# Estimates from a network trained on simulations for real and hypothetical materials (not simulated directly)

ordered Ti₀.₈₇₅Zr₀.₁₂₅O₂ [#71], (100) facet | ML-r²SCAN | surface formation energy 0.9 J/m²
LiBSe₂ [#115], (102) facet | ML-r2SCAN+rVV10 | surface formation energy 0.4 J/m²
BiIr₂O₇ [#123], (110) facet | ML-r²SCAN | surface formation energy 0.8 J/m²
ZnLa2Se4 [Pnma], (111) surface | ML-r²SCAN | surface formation energy 0.5 J/m²
In2LiTe4 [P-3m1], (0001) surface | ML-r2SCAN+rVV10 | surface formation energy 0.1 J/m²
Mg₂Ga₂Si₆C₇O₃ [#164], (0001) facet | ML-r2SCAN+rVV10 | surface formation energy 2.1 J/m²
Mo₈Si₁₅ [#12], (001) facet | ML-r²SCAN | surface formation energy 2.2 J/m²
Y₈Ti₃Rh₂Se₇S₃ [#62], (001) facet | ML-r2SCAN+D4 | surface formation energy 0.8 J/m²
quadruple perovskite CaMn₃V₄O₁₂, (100) facet | ML-r²SCAN | surface formation energy 1.3 J/m²
Fe2AsO6 [P-31m], (11-20) surface | ML-r²SCAN | surface formation energy 0.8 J/m²
K₂PbSe₃ [#12], (010) facet | ML-r²SCAN | surface formation energy 0.2 J/m²
Bi₂Po₂S [#62], (201) facet | ML-r2SCAN+rVV10 | surface formation energy 0.3 J/m²
Ra₂MnS₃ [#62], (100) facet | ML-r2SCAN+rVV10 | surface formation energy 0.7 J/m²
Mn₂Cu₃Ga [#166], (01-18) facet | ML-r²SCAN | surface formation energy 1.7 J/m²
ZrThB₄C₂ [#55], (041) facet | ML-r²SCAN | surface formation energy 1.8 J/m²
Ca₅Ni₂In [#140], (111) facet | ML-r2SCAN+rVV10 | surface formation energy 0.8 J/m²
Cs₄La₃YSe₈ [#166], (10-10) facet | ML-r2SCAN+rVV10 | surface formation energy 0.5 J/m²
La₈Bi₄SbTe₃ [#166], (0001) facet | ML-r2SCAN+rVV10 | surface formation energy 1.2 J/m²
LiNi3B3O8 [Cmmm], (010) surface | ML-r2SCAN+U | surface formation energy 0.9 J/m²
Pt₅ZrSi₂ [#129], (115) facet | ML-r²SCAN | surface formation energy 1.6 J/m²
SbRu2As2 [I4/mmm], (102) surface | ML-r²SCAN | surface formation energy 0.9 J/m²
YHf₂ZrN₅ [#63], (130) facet | ML-r²SCAN | surface formation energy 1.6 J/m²
LiLuMo₂O₈ [#140], (112) facet | ML-r²SCAN | surface formation energy 0.5 J/m²
Pt [#194], (20-21) facet | ML-r²SCAN | surface formation energy 1.7 J/m²